ML-r2SCAN+rVV10 gives C18H14FAgO3S (space group P-1) an E_form of -0.16 eV atom⁻¹. ML-r2SCAN+rVV10 gives an In (001) contact to ML α-In2Se3 (octahedral In down) a work of separation without relaxation of 0.51 J/m2. ML-r2SCAN+rVV10 with HSE06 band edges predicts that R-3m RbLuO2 (0001) on R-3m KErTe2 (10-14) (remark: 4f levels left out) has an Ev(RbLuO2) - Ev(KErTe2) of 0.97 eV. ML-r2SCAN with HSE06 band edges gives the Sr5Si3–4H-SiC (0001) interface (remark: this method failed a lab check) a φBn of 1.02 eV. ML-HSE06 with spin–orbit coupling predicts that GaAs0.5P0.25Sb0.25/InAs on InP(001) (remark: this method failed a lab check) has an Ev(GaAs0.5P0.25Sb0.25) - Ev(InAs) of 0.13 eV. ML-r2SCAN with HSE06's shift gives a-Hf21.8Si7.5Al4.8O65.9 (remark: a learned potential made the glass; this method failed a lab check) an estimated band gap energy by the Tauc method of 5.75 eV. ML-r²SCAN predicts that a (10-12) slab of CaCuH (space group P63/mmc) has a work function Φ of 2.95 eV. ML-r2SCAN+rVV10 predicts that monolayer PtSe2 on Td-WTe2 has a work of separation without relaxation of 0.27 J/m2.